Estimates, from a fitted model

# ML-estimated band gap [eV]; ML-estimated θ_D [K]
CaGd<sub>2</sub>Cr<sub>0.1</sub>Ni<sub>0.9</sub>O<sub>5</sub> is 2.85, 400
CsIn<sub>5</sub>Te<sub>12</sub>Hg<sub>4</sub> is 1.09, 130
YKAs2O7 is 5.03, 350
Li<sub>4</sub>CuMo<sub>3</sub>O<sub>12</sub> is 2.59, 400
Cs<sub>2</sub>P<sub>2</sub>PtSe<sub>6</sub> is 1.55, 130
MgSe<sub>0.59</sub>O<sub>0.41</sub> is 4.27, 430
Ga<sub>0.3</sub>Hg<sub>0.44</sub>Sb<sub>0.56</sub>S<sub>0.7</sub> is 1.24, 180
CaCuS<sub>2</sub> is 1.41, 300
Cu<sub>0.5</sub>GePb<sub>0.95</sub>Ba<sub>0.8</sub>S<sub>4</sub> is 2.07, 220
Y2MnI2O11 is 2.32, 380
SrYO<sub>3</sub> is 4.25, 430
Ag<sub>2</sub>CdSnSe<sub>4</sub> is 1.05, 170
Dy(AlS<sub>2</sub>)<sub>3</sub> is 2.90, 340
MgVZnN<sub>3</sub> is 2.31, 530
SrS(TeO<sub>3</sub>)<sub>2</sub> is 3.63, 240
S<sub>0.3</sub>Se<sub>0.7</sub> is 2.08, 150